Estimated by a model fitted to DFT

Q: What does ML-predicted r²SCAN+rVV10 give for Pm-3m Ba3SnO(100) on P63/mmc WS2(0001) (remark: this method failed a lab check: work of separation)?
A: The separation work is 1.2 J m-2.

Q: What does ML-predicted r²SCAN+rVV10 give for LuMg(100) [Pm-3m] grown on IrAs3(100) [Im-3] (remark: this method failed a lab check: work of separation)?
A: The separation work is 3.79 J m-2.

Task: estimate the ML-predicted r²SCAN+rVV10 result for IrF3(10-11) [R-3c] grown on ScTaO4(010) [P2/c].
Answer: separation work 1.23 J m-2

Task: estimate the ML-predicted r²SCAN+rVV10 result for Fm-3m TiN(100) on Pmn21 Cu2CdSiS4(010) (remark: this method failed a lab check: work of separation).
Answer: separation work 0.73 J m-2

Task: estimate the ML-predicted r²SCAN+rVV10 result for Pd20Te7(11-20) [R-3] grown on Pd(100) [Fm-3m].
Answer: separation work 2.85 J m-2

Task: estimate the ML-predicted r²SCAN+rVV10 result for Pnma MoGe2(100) on R-3c Ga2O3(0001) (remark: this method failed a lab check: work of separation).
Answer: separation work 1.25 J m-2

Q: What does ML-predicted r²SCAN+rVV10 give for AlInN2(010) [Pmc21] [wurtzite (10-10)] grown on WS2(0001) [P63/mmc]?
A: The separation work is 0.65 J m-2.

Q: What does ML-predicted r²SCAN+rVV10 give for the B-type pentoxide-structured Ta2O5(100)–Zn(0001) interface (remark: this method failed a lab check: a work of adhesion's change between two substrates)?
A: The ideal work of separation (W_sep) is 0.45 J m-2.

Task: estimate the ML-predicted r²SCAN+rVV10 result for PtF4(100) [Fdd2] grown on TeO3(0001) [R-3c].
Answer: separation work 1.11 J m-2

Task: estimate the ML-predicted r²SCAN+rVV10 result for Ag3Sn(001) [Pmmn] grown on VB2(10-12) [P6/mmm].
Answer: separation work 2.34 J m-2

Q: What does ML-predicted r²SCAN+rVV10 give for RbTmO2(10-14) [R-3m] grown on BaO2H2(001) [P21/c]?
A: The separation work is 0.97 J m-2.

Q: What does ML-predicted r²SCAN+rVV10 give for NbN(10-12) [P-6m2] grown on Al(100) [Fm-3m]?
A: The separation work is 3.35 J m-2.

Task: estimate the ML-predicted r²SCAN+rVV10 result for Im-3m Li(111) on P6/mmm AlB2(10-11).
Answer: separation work 2 J m-2

Q: What does ML-predicted r²SCAN+rVV10 give for NbSi2(0001) [P6222] grown on GaAs(111)B [F-43m] (remark: this method failed a lab check: work of separation)?
A: The separation work is 1.81 J m-2.

Q: What does ML-predicted r²SCAN+rVV10 give for YB12(111) [Fm-3m] grown on NiAl(111) [Pm-3m]?
A: The separation work is 4.16 J m-2.

Task: estimate the ML-predicted r²SCAN+rVV10 result for Pm-3m ThRh3(100) on Pnma SrSnO3(101) (remark: this method failed a lab check: work of separation).
Answer: separation work 3.51 J m-2